Estimates, from a fitted model

For each compound: ML-estimated polycrystalline shear modulus [GPa]; ML-estimated Debye temperature [K]; ML-estimated volume per atom [Å³]; ML-estimated thermal conductivity [W/mK]
Al2B24C5 160 1248 7.93 40.2
AlFeSi 100 619 12.70 14.3
Nb0.832B1.2H0.8 140 699 8.63 47.4
AgCdGdP2 37 258 21.2 1.73
Ag0.95As0.05 29 217 17.22 109
Al0.78Sb1.22Te3 15 168 31.3 0.72
Ti0.4Nb0.6C 210 829 10.73 40.6
OsRb4Br6Cl2 5.3 120 34.3 0.54
Sc2Ge3Fe3O12 64 532 11.21 3.69
Tb2(WO4)3 36 301 14.29 2.31
ZnBN 70 547 10.82 14.8
Co2Sr 25 237 18.01 13.2
Fe2NbTaTm4O14 79 435 11.95 2.08
In2Nb 55 269 21.1 14.0
Pd0.9Cu0.1 52 287 14.51 73
Zn2O 25 291 14.00 8.3
Na2TiSeO6 45 482 12.18 2.30
Cmce Os3Ba4O10 46 317 14.57 2.05
FeMoTi 80 431 14.25 25.6
Cu3SrGe4O12 110 639 9.83 5.1
NbCrS4 33 313 18.32 5.1
SrKF3 23 336 18.83 3.16
Ti3Si0.2Ge0.8C2 130 729 12.21 34.3
In2IrGa 48 240 20.2 3.53
Pd0.08Ag0.92 34 235 16.82 290
P0.95Ge0.05 20 339 21.6 6.6
LaNi4.53Al0.47 58 367 14.60 19.2
Mn3Ca5Ge4 38 326 22.6 2.42
Y0.42Ni4Sb10.88Ge1.12 43 265 22.0 12.1
WTaNaO6 59 390 12.65 2.71
AlTi6GeC4 130 731 12.45 26.8
CdPt3S7 34 253 18.92 7.7